Estimated by a model fitted to DFT

Formula & Space group & System & Method & Remark & Result \\
\hline
AlN & - & silicon–nickel defect pair (Si_Al–Ni_i) & ML-HSE06 & shallow levels aren't counted & transition level above valence band (+1/0) 4.75 eV \\
monoclinic HfO2 & - & vacancy-mediated nitrogen diffusion on the oxygen sublattice, charge state +1 & estimated r²SCAN & - & migration barrier 2.27 eV \\
alpha-quartz SiO2 & P3_221 & lithium–sodium defect pair (Li_i–Na_i) & surrogate HSE06 & - & binding energy (positive if they attract) (Li_i(-1) + Na_i(+1) → Li_i–Na_i(0)) 2.18 eV \\
monoclinic ZrO2 & P21/c & Ba on Zr's site next to Hf on Zr's site & estimated HSE06 & shallow levels aren't counted & transition level above valence band (+1/0) 0.66 eV \\
4H-SiC & P63mc & B on C's site next to interstitial K & ML-predicted HSE06 & - & binding energy (positive if they attract) (B_C(0) + K_i(+1) → B_C–K_i(+1)) 0.49 eV \\
GaN & - & zinc–copper defect pair (Zn_Ga–Cu_i) & ML-predicted HSE06 & shallow levels aren't counted & transition level above valence band (+1/0) 1.21 eV \\
C & Fd-3m & sulfur–nickel defect pair (S_C–Ni_i) & ML-estimated HSE06 & - & binding energy (positive if they attract) (between neutral defects) 2.37 eV \\
corundum Al2O3 & - & vacancy-mediated lithium diffusion on the aluminum sublattice, charge state -5 & estimated r²SCAN & - & migration barrier 2.2 eV \\
cubic In2O3 & - & tin–nickel defect pair (Sn_In–Ni_i) & ML-estimated HSE06 & - & binding energy (positive if they attract) (Fermi level at mid-gap) -0.85 eV \\
anatase TiO2 & - & manganese–yttrium defect pair (Mn_Ti–Y_Ti) & surrogate HSE06 & - & binding energy (positive if they attract) (Fermi level at the host's own trapped hole's level) -0.52 eV \\
monoclinic Ga2O3 & - & carbon–niobium defect pair (C_O–Nb_Ga) & ML-estimated HSE06 & shallow levels aren't counted & transition level below conduction band (+6/+2) 2.52 eV \\
β-Si3N4 & P63/m & Li on Si's site next to O on N's site & estimated HSE06 & - & binding energy (positive if they attract) (Fermi level at the conduction band's bottom) -1.35 eV \\
2H-MoS2 & P63/mmc & Re on Mo's site next to interstitial K & ML-estimated HSE06 & - & binding energy (positive if they attract) (Re_Mo(+1) + K_i(+1) → Re_Mo–K_i(+2)) -0.43 eV \\
ZrHfO4 & Pc & boron–lanthanum defect pair (B_Hf–La_Hf), an ordered alloy & ML-estimated HSE06 & shallow levels aren't counted & transition level above valence band (0/-2) 1.47 eV \\
ZnO & - & helium diffusing interstitially, charge state +2 & ML-predicted r²SCAN & - & migration barrier 1.09 eV \\
InP & - & scandium–silicon defect pair (Sc_In–Si_In) & ML-estimated HSE06 & - & binding energy (positive if they attract) (Sc_In(0) + Si_In(+1) → Sc_In–Si_In(+1)) -0.01 eV \\
ZnGaInO4 & P2/m & hafnium–vacancy defect pair (Hf_Ga–V_Ga), an ordered alloy & ML-estimated HSE06 & - & binding energy (positive if they attract) (Fermi level at mid-gap) 1.11 eV \\
Cu2O & Pn-3m & Al migration by the interstitial mechanism, cuprite, charge +3 & ML-estimated r²SCAN & - & migration barrier 0.77 eV \\
GaAs & - & sulfur–lithium defect pair (S_As–Li_i) & ML-estimated HSE06 & shallow levels aren't counted & transition level above valence band (+2/0) 1.14 eV \\
C-type Sc2O3 & - & scandium–vacancy defect pair (Sc_O–V_Sc) & ML-predicted HSE06 & shallow levels aren't counted & transition level above valence band (-2/-3) 5.19 eV \\
Si & - & silver–carbon defect pair (Ag_Si–C_i) & surrogate HSE06 & - & binding energy (positive if they attract) (between neutral defects) 1.44 eV \\
rutile GeO2 & P42/mnm & Al on Ge's site next to interstitial vanadium (V, which isn't a vacancy) & surrogate HSE06 & - & binding energy (positive if they attract) (between neutral defects) 3.91 eV \\
MgO & - & beryllium–gallium defect pair (Be_Mg–Ga_Mg) & ML-HSE06 & shallow levels aren't counted & transition level below conduction band (+2/+1) 6.48 eV \\
orthorhombic YF3 & - & scandium diffusing interstitially, charge state +3 & ML-HSE06 & - & migration barrier 1.96 eV \\